Neural-network predictions for materials that may not exist

When glassy Hf23.9La12.4Si5O23.5N35.2 is calculated with ML-r²SCAN with HSE06's shift (remark: a learned potential made the glass; this method failed a lab check), the predicted optical band gap Eg from the Tauc plot is 3.18 eV.
When the (010) surface of Na4AuTl (Fmmm) is calculated with ML-DFT (r2SCAN), the surface energy per unit area is 0.31 J/m².
When the (001) face of TaAs2 (C2/m, monoclinic) is calculated with ML-DFT (r2SCAN), the surface energy per unit area is 1.52 J/m².
We ran ML-r²SCAN+rVV10 with HSE06 band edges on a Pd vacancy defect in K2Pd3S4 (Fmmm, orthorhombic) (defect formation energy minimized over growth conditions) (remark: further charges may be stable) and found that its midgap formation energy is 1.39 eV.
When Bi6In2Sn (P-3c1, trigonal) is calculated with ML-DFT (r2SCAN), the ωp is 4.80 eV.
We ran ML-DFT (r2SCAN) on Ba2Pt3O8 (R-3m, rhombohedral) (calculated at 300 K) and found that its isotope-pure lattice thermal conductivity (LTC) is 13.9 W m⁻¹ K⁻¹.
We ran ML-r²SCAN+rVV10 on MgCa2O3 (P-1, triclinic) and found that its modulus of rigidity is 78 GPa.
We ran ML-hybrid DFT (HSE06) on glassy aluminum-germanium-tellurium-selenium (10 at.% Al, 31 at.% Ge, 44 at.% Te and 15 at.% Se) (remark: a learned potential made the glass) and found that its predicted band gap excluding tail states is 1.51 eV.
When N at the Se position in SrCuScSe3 (P21/m, monoclinic) (defect formation energy minimized over growth conditions) is calculated with ML-r²SCAN with HSE06 band edges (remark: further charges may be stable), the midgap formation energy is 2.04 eV.
When GdCoC (P4/mmm, tetragonal) is calculated with ML-r²SCAN, quasi-harmonic to first order, the average linear CTE at 300 K (r2SCAN) is 6.0 ×10⁻⁶ K⁻¹.
We ran ML-DFT (r2SCAN) on RaSc2O4 (Fd-3m, cubic) (calculated at 300 K) and found that its isotope-pure lattice thermal conductivity (LTC) is 4.2 W m⁻¹ K⁻¹.
When the SiGe(100)/MgGa2 interface is calculated with ML-r²SCAN with HSE06 band edges (remark: this method failed a lab check), the electron injection barrier is 0.58 eV.
We ran ML-DFT (r2SCAN) on Sr6IrIn2 (P21/c) and found that its predicted electronic band gap is 0.00 eV.
When an isolated Y solute atom in In (C2/m, monoclinic) is calculated with ML-r²SCAN+rVV10, the enthalpy of solution from the pure element is -1.24 eV.
We ran ML-r²SCAN+rVV10, quasi-harmonic to first order on GeB6CP6 (R3m, rhombohedral) and found that its average linear CTE at 300 K (r2SCAN) is 3.3 ×10⁻⁶ K⁻¹.
When the AlN(000-1)/VIr interface is calculated with ML-DFT (r2SCAN), the interfacial energy is 2.27 J/m².